Properties predicted by machine learning for real and hypothetical materials (not first-principles results)

According to ML-RPBE, the BaGeAs2(110) surface (I-42d) has an adsorption energy of OH by RPBE of -0.62 eV.
According to ML-r2SCAN meta-GGA, Ru as a dilute alloying solute in Y (P63/mmc) has a heat of solution from its element of 0.24 eV.
According to ML-HSE06, on the structure from r2SCAN+U, VZrO4 (P2/c) has an electronic permittivity of 5.46.
At the ML-r2SCAN with HSE06 band edges level, Ir2Si on O-terminated diamond(111) (remark: this method failed a lab check) shows an electron barrier of 3.44 eV.
At the ML-HSE06 hybrid DFT level, FeSnSe2 (P3m1) shows a predicted band gap of 0.77 eV.
According to ML-r2SCAN meta-GGA, V_Sr^× in SrN6 (Pm-3m) (Sr-rich) has a defect formation energy of 8.10 eV.
At the ML-r2SCAN meta-GGA level, (Ta2O5)0.389(ZnO)0.292(HfO2)0.222(GeO2)0.097 glass (remark: a learned potential made the glass) shows a static dielectric constant of 17.2.
According to ML-r2SCAN+rVV10, amorphous La78Hf22 oxynitride with 42% N (remark: a learned potential made the glass) has a density of 6.82 g/cm³.
At the ML-r2SCAN+rVV10 level, the TiO2-terminated cubic perovskite-structured BaTiO3(001)–Rh(111) interface (remark: this method failed a lab check) shows a work of separation of 1.86 J/m².
At the ML-r2SCAN meta-GGA level, the (110) surface of Sc6CSe5 (C2/m) shows a work function of 3.48 eV.
According to ML-r2SCAN+rVV10, monolayer PtSe2 on TiN(100) has a unrelaxed work of separation of 1.02 J/m².
At the ML-r2SCAN meta-GGA level, V_N^× in Re4MoN3 (P63/mmc) (N-rich) shows a defect formation energy of 1.09 eV.